* Nd6Dy2In2Te4Pt3S3 (Fd-3m): ML-r2SCAN+rVV10 shear modulus 37 GPa
* CsSr$_{2}$Ni$_{2}$Ag$_{3}$F$_{12}$ (#4): ML-DFT-r2SCAN shear modulus 19 GPa
* LaRhGaSb$_{2}$ (lanthanum rhodium gallium antimonide) (#129): ML-DFT-r2SCAN shear modulus 29 GPa
* Ti-Cr-Al compound Ti$_{17}$CrAl$_{6}$ (#38): ML-DFT-r2SCAN shear modulus 60 GPa
* Na$_{3}$Cr$_{5}$Fe$_{3}$As$_{4}$P$_{6}$ (#119): ML-DFT-r2SCAN shear modulus 36 GPa
* Sc$_{4}$Cr$_{2}$FeCoMo$_{8}$ (#55): ML-DFT-r2SCAN shear modulus 68 GPa
* Ti$_{4}$Ni$_{6}$Sb$_{9}$Se$_{5}$ (#71): ML-r2SCAN+rVV10 shear modulus 48 GPa
* La15Mg14Ga7 (Cmmm): ML-DFT-r2SCAN shear modulus 23 GPa
* TlB$_{2}$C$_{6}$ (#191): ML-DFT-r2SCAN shear modulus 65 GPa
* Ge$_{2}$RuO$_{6}$ (#14): ML-DFT-r2SCAN shear modulus 123 GPa
* Cu$_{2}$HgGeTe$_{3}$S (#8): ML-DFT-r2SCAN shear modulus 23 GPa
* Hf-Pd-Ag compound HfPdAg (#107): ML-DFT-r2SCAN shear modulus 57 GPa